| formula | symmetry | system | theory | remark | (0/-) defect level above the top of the valence band [eV] |
|---|---|---|---|---|---|
| Rb3OsO5 | Cmcm | N on O's site | ML-DD-RSH-CAM | further charges may be stable | 2.99 |
| MgCu₂SiSeS₃ | Cm, no. 8 | N_Se center | ML-r2SCAN with HSE06 band edges | further charges may be stable | 0.62 |
| GeSi2O6 | C2/c | Al on Si's site | ML-HSE06 | further charges may be stable | 1.52 |
| InAgTeS | Cc, no. 9 | Y_In center | ML-r2SCAN+rVV10 with HSE06 band edges | further charges may be stable | 1.49 |
| BaCu₂GeS₄ | Pmn2₁, no. 31 | K_Ba center | ML-r2SCAN with HSE06 band edges | further charges may be stable | 0.12 |
| Mg₂Si₂SbP₃ | P1̄, no. 2 | Nb_Si center | ML-DD-RSH-CAM | further charges may be stable | 1.34 |
| VAlSr₄O₈ | P2₁/c, no. 14 | W_V center | ML-r2SCAN with HSE06 band edges | further charges may be stable | 3.91 |
| CdTe | P6₃mc, no. 186 | S_Te center | ML-r2SCAN+rVV10 with HSE06 band edges | further charges may be stable | 1.95 |